Estimates, from a fitted model

Columns: ML-estimated surface electron affinity [eV]; ML-estimated microhardness [HV]
H8TeC2S2Cl2O4 2.83, 79
orthorhombic H$_{5}$SnSCl$_{1.15}$Br$_{1.85}$N$_{2}$ (space group Amm2, #38) 3.87, 73
Zn$_{1.43}$Sn$_{0.57}$N$_{2}$ 4.31, 859
cubic Zn$_{2}$KCI$_{3}$N$_{2}$ (space group Fd$\bar{3}$m, #227) 2.01, 163
BaCu$_{2}$GeO$_{4}$ 3.00, 513
CaCu$_{2}$SnS$_{4}$ 3.82, 252
ZrZn$_{2}$S$_{4}$ 4.16, 314
La$_{3}$ErP$_{4}$ 3.47, 511
Zn$_{0.52}$Sn$_{1.48}$N$_{2}$ 4.23, 1041
SiTe$_{3}$Se$_{3}$ 4.39, 125
SnCl$_{5}$CBr$_{3}$Co$_{2}$ 4.23, 120
Cd$_{2.85}$Zn$_{0.15}$Sb$_{2}$ 4.05, 113
BaCSeNCl 2.05, 137